# ML estimates for possibly hypothetical materials (not simulated directly)

When a BaPb gate on Al$_{2}$O$_{3}$ is calculated with ML-r2SCAN meta-GGA (remark: a learned potential made the glass), the unrelaxed work of separation is 1.55 J/m².

We ran ML-r2SCAN meta-GGA on a W$_{3}$Cu gate on HfSiO$_{4}$ (remark: a learned potential made the glass) and found that its unrelaxed work of separation is 1.37 J/m².

When a crystalline Pt$_{3}$Ir gate on HfO$_{2}$ is calculated with ML-r2SCAN meta-GGA (remark: a learned potential made the glass), the unrelaxed work of separation is 1.39 J/m².

We ran ML-r2SCAN meta-GGA on a crystalline HfWC$_{2}$ gate on ZrO$_{2}$, interfacial oxygen 4.5 nm⁻² (remark: a learned potential made the glass) and found that its unrelaxed work of separation is 3.73 J/m².

When a largely disordered PbTa gate on Al$_{2}$O$_{3}$, interfacial oxygen 7 nm⁻² is calculated with ML-r2SCAN meta-GGA (remark: a learned potential made the glass), the unrelaxed work of separation is 1.84 J/m².

We ran ML-r2SCAN meta-GGA on a Sr$_{3}$Mo gate on Al$_{2}$O$_{3}$ (remark: a learned potential made the glass) and found that its unrelaxed work of separation is 2.56 J/m².

We ran ML-r2SCAN meta-GGA on a La$_{3}$Ru gate on HfO$_{2}$ (remark: a learned potential made the glass) and found that its unrelaxed work of separation is 2.89 J/m².

When a Ru$_{3}$La gate on HfO$_{2}$, interfacial oxygen 4.5 nm⁻² is calculated with ML-r2SCAN meta-GGA (remark: a learned potential made the glass), the unrelaxed work of separation is 3.02 J/m².

When an InPt gate on HfSiO$_{4}$ is calculated with ML-r2SCAN meta-GGA (remark: a learned potential made the glass), the unrelaxed work of separation is 0.49 J/m².

We ran ML-r2SCAN meta-GGA on a crystalline Ir$_{3}$W gate on ZrO$_{2}$, interfacial oxygen 7 nm⁻² (remark: a learned potential made the glass) and found that its unrelaxed work of separation is 2.38 J/m².

We ran ML-r2SCAN meta-GGA on a crystalline TcW gate on ZrO$_{2}$, interfacial oxygen 7 nm⁻² (remark: a learned potential made the glass) and found that its unrelaxed work of separation is 2.75 J/m².

We ran ML-r2SCAN meta-GGA on a CdTa gate on SiO$_{2}$ (remark: a learned potential made the glass) and found that its unrelaxed work of separation is 0.33 J/m².

When a NbZn gate on Al$_{2}$O$_{3}$ is calculated with ML-r2SCAN meta-GGA (remark: a learned potential made the glass), the unrelaxed work of separation is 1.12 J/m².

We ran ML-r2SCAN meta-GGA on a SiTa gate on ZrO$_{2}$ (remark: a learned potential made the glass) and found that its unrelaxed work of separation is 1.93 J/m².

When a largely disordered CaTi gate on HfO$_{2}$, interfacial oxygen 2 nm⁻² is calculated with ML-r2SCAN meta-GGA (remark: a learned potential made the glass), the unrelaxed work of separation is 3.82 J/m².

When a crystalline Nb$_{3}$TiN$_{4}$ gate on HfSiO$_{4}$ is calculated with ML-r2SCAN meta-GGA (remark: a learned potential made the glass), the unrelaxed work of separation is 1.07 J/m².

When an AlCr gate on Al$_{2}$O$_{3}$ is calculated with ML-r2SCAN meta-GGA (remark: a learned potential made the glass), the unrelaxed work of separation is 1.53 J/m².

We ran ML-r2SCAN meta-GGA on a Ru$_{3}$Ti gate on HfO$_{2}$, interfacial oxygen 2 nm⁻² (remark: a learned potential made the glass) and found that its unrelaxed work of separation is 3.05 J/m².

When a Fe$_{3}$Ru gate on HfO$_{2}$ is calculated with ML-r2SCAN meta-GGA (remark: a learned potential made the glass), the unrelaxed work of separation is 2.20 J/m².

We ran ML-r2SCAN meta-GGA on a W$_{3}$Y gate on HfO$_{2}$ (remark: a learned potential made the glass) and found that its unrelaxed work of separation is 3.24 J/m².

We ran ML-r2SCAN meta-GGA on a crystalline MoTc gate on ZrO$_{2}$ (remark: a learned potential made the glass) and found that its unrelaxed work of separation is 2.74 J/m².

When a largely disordered ScY gate on HfO$_{2}$, interfacial oxygen 7 nm⁻² is calculated with ML-r2SCAN meta-GGA (remark: a learned potential made the glass), the unrelaxed work of separation is 3.79 J/m².

We ran ML-r2SCAN meta-GGA on a NbW gate on HfSiO$_{4}$ (remark: a learned potential made the glass) and found that its unrelaxed work of separation is 2.02 J/m².

When a Ti$_{3}$Ca gate on ZrO$_{2}$, interfacial oxygen 4.5 nm⁻² is calculated with ML-r2SCAN meta-GGA (remark: a learned potential made the glass), the unrelaxed work of separation is 3.79 J/m².

When a CoSi gate on ZrO$_{2}$, interfacial oxygen 4.5 nm⁻² is calculated with ML-r2SCAN meta-GGA (remark: a learned potential made the glass), the unrelaxed work of separation is 3.29 J/m².

We ran ML-r2SCAN meta-GGA on Bi3Ga on amorphous Al2O3 (remark: a learned potential made the glass) and found that its unrelaxed work of separation is 0.30 J/m².

We ran ML-r2SCAN meta-GGA on a NbBa gate on SiO$_{2}$ (remark: a learned potential made the glass) and found that its unrelaxed work of separation is 2.48 J/m².

We ran ML-r2SCAN meta-GGA on a crystalline Pt$_{3}$Nb gate on ZrO$_{2}$, interfacial oxygen 2 nm⁻² (remark: a learned potential made the glass) and found that its unrelaxed work of separation is 3.53 J/m².

We ran ML-r2SCAN meta-GGA on a LuZr gate on HfO$_{2}$ (remark: a learned potential made the glass) and found that its unrelaxed work of separation is 3.90 J/m².

When W3Zr on amorphous SiO2 is calculated with ML-r2SCAN meta-GGA (remark: a learned potential made the glass), the unrelaxed work of separation is 2.41 J/m².

We ran ML-r2SCAN meta-GGA on InPd on amorphous Al2O3 (remark: a learned potential made the glass) and found that its unrelaxed work of separation is 0.60 J/m².

When a crystalline Ag$_{3}$Ti gate on Al$_{2}$O$_{3}$, interfacial oxygen 4.5 nm⁻² is calculated with ML-r2SCAN meta-GGA (remark: a learned potential made the glass), the unrelaxed work of separation is 2.80 J/m².